Estimates, from a fitted model

# ML-estimated band gap [eV]; ML-estimated modulus of compression [GPa]; ML-estimated Debye temperature θ_D [K]
Cs<sub>2</sub>Hg<sub>3</sub>Si<sub>0.01</sub>Ge<sub>1.99</sub>S<sub>8</sub> (P-1) = 2.79 21 152
Ca<sub>0.64</sub>Sn<sub>0.36</sub>S = 2.20 53 318
Cs<sub>2</sub>SnBr<sub>3</sub>Cl<sub>3</sub> (Fm-3m) = 3.52 11 121
K<sub>2</sub>Nd<sub>2</sub>Ti<sub>3</sub>S<sub>0.05</sub>O<sub>9.95</sub> = 3.31 120 497
Al<sub>0.99</sub>Zn<sub>0.01</sub>Sb<sub>0.99</sub>Te<sub>0.01</sub> = 1.66 57 288
Sn0.75Sr0.25B2O3F2 = 5.02 59 442
Cs2Ca0.8Sr0.2Se2O6 = 5.20 34 249
VH<sub>4</sub>IrO<sub>6</sub> = 2.18 59 353
CdGa<sub>8</sub>Se<sub>13</sub> = 2.36 43 232
Ag<sub>6</sub>Sn<sub>3</sub>Hg<sub>3</sub>Se<sub>5</sub>S<sub>11</sub> = 1.47 36 171
Eu4Ti(SeO)4 = 0.85 90 260
Co<sub>0.98</sub>Rh<sub>0.02</sub>I<sub>2</sub>O<sub>6</sub> = 3.53 30 237
Cd<sub>3</sub>As<sub>1.37</sub>P<sub>0.63</sub> = 0.19 58 194
Tl2HgGeO4 = 2.58 43 162
Na<sub>1.6</sub>K<sub>0.4</sub>Cd<sub>3</sub>P<sub>4</sub>O<sub>14</sub> = 5.13 69 419
RbPbCl<sub>3</sub> = 3.19 20 150
K2AlAg3Te4 = 1.78 27 146
AgLaSe<sub>2</sub> = 1.74 56 215
EuCoMo<sub>2</sub>O<sub>8</sub> = 2.33 80 333
YCdSi<sub>2</sub>ClO<sub>6</sub> = 5.36 110 435
Rb<sub>2</sub>PtBr<sub>5.99</sub>Cl<sub>0.01</sub> = 1.81 14 124
Mn<sub>3</sub>TeS<sub>6</sub> = 1.57 45 284
Mn<sub>0.95</sub>Co<sub>0.05</sub>O = 3.69 150 499
Sb<sub>2</sub>S<sub>1.44</sub>O<sub>1.56</sub> = 2.26 28 235
KNbN<sub>2</sub> (R-3m) = 2.15 79 382
CsSnI<sub>0.8</sub>Br<sub>2</sub>Cl<sub>0.2</sub> = 1.63 16 129
Ba2GdAlPdSe7 = 1.49 38 193
Ag<sub>3</sub>SbO<sub>3</sub> = 2.29 43 164
K<sub>4</sub>SrGe<sub>3</sub>O<sub>9</sub> = 4.61 51 334
BaCsPrS<sub>3</sub> = 3.40 37 217
Cu0.97Ag0.03O = 1.30 110 328
NiSiTe<sub>6</sub> = 0.40 31 169